Task: estimate the ML-r²SCAN with HSE06 band edges result for a native Nb interstitial in orthorhombic CsNb3O8 [Cmcm] (growth conditions most conducive to defect formation) (remark: further charges may be stable).
Answer: formation energy (E_F = E_g/2) -2.5 eV

Task: estimate the ML model of the study of a defect (r²SCAN+rVV10, against HSE06's band edges) result for a N interstitial defect in orthorhombic SnSe [Cmcm] (remark: further charges may be stable).
Answer: ΔH_f of the defect at E_F = E_VBM + E_g/2 in its most favorable growth limit 2.7 eV

Q: What does ML-r²SCAN with HSE06 band edges give for a missing Si atom in monoclinic CuSiSeS [Cc] (growth conditions most conducive to defect formation) (remark: further charges may be stable)?
A: The formation energy (E_F = E_g/2) is 2.1 eV.

Task: estimate the ML model of the study of a defect (r²SCAN, against HSE06's band edges) result for interstitial S in SnSi3O8 [Immm] (remark: further charges may be stable).
Answer: ΔH_f of the defect at E_F = E_VBM + E_g/2 in its most favorable growth limit 6.9 eV

Q: What does an ML model of the study of a defect (r²SCAN, against HSE06's band edges) give for a Rh interstitial defect in monoclinic Be2Sn2AsP3 [C2] (remark: further charges may be stable)?
A: The ΔH_f of the defect at E_F = E_VBM + E_g/2 in its most favorable growth limit is 3.0 eV.

Task: estimate the ML model of the study of a defect (r²SCAN+rVV10, against HSE06's band edges) result for Ge-site Al in monoclinic Ge4SiSe6 [Cc] (remark: further charges may be stable).
Answer: ΔH_f of the defect at E_F = E_VBM + E_g/2 in its most favorable growth limit 1.3 eV

Task: estimate the ML-r²SCAN with HSE06 band edges result for Nb on W's site in Li2Y4W7O22 [P3] (in the growth that favours it most) (remark: further charges may be stable).
Answer: formation energy (E_F = E_g/2) 0.8 eV

Task: estimate the ML-r²SCAN+rVV10 with HSE06 band edges result for Sc-site vanadium in orthorhombic ScInS3 [Cmc21] (growth conditions most conducive to defect formation) (remark: further charges may be stable).
Answer: formation energy (E_F = E_g/2) 0.5 eV